Crystal	Space group	Method	Result
Ru3Ta2Na4K7O21	P4/mmm, tetragonal	ML-HSE06, on the structure from r2SCAN+U	high-frequency relative permittivity 4.12
Tl2MoOF5	I4mm	ML-HSE06 hybrid DFT	high-frequency relative permittivity 3.01
NaTl3Mo2O8	P63mc	ML-r2SCAN meta-GGA	high-frequency relative permittivity 3.89
Pd3BaO7	R-3, rhombohedral	ML-r2SCAN meta-GGA	high-frequency relative permittivity 7.20
TaCeCa2P8O26	P2/c, monoclinic	ML-r2SCAN meta-GGA	high-frequency relative permittivity 2.78
Cs5NdTe4	C2/m	ML-HSEsol	high-frequency relative permittivity 3.88
La7Sc4In21O48	P-1	ML-HSE06 hybrid DFT	high-frequency relative permittivity 4.08
InSr3F9	Pnma, orthorhombic	ML-r2SCAN meta-GGA	high-frequency relative permittivity 2.24
C8H6F3N5O2	P-1	ML-HSE06 hybrid DFT	high-frequency relative permittivity 2.64
VZn2IO7	Pc, monoclinic	ML-r2SCAN meta-GGA	ε_elec from r2SCAN 4.28
Ba2KAsO	Pnma, orthorhombic	ML-r2SCAN meta-GGA	high-frequency relative permittivity 6.21
Li2AgPSe4	I-4	ML-r2SCAN meta-GGA	ε_elec from r2SCAN 5.67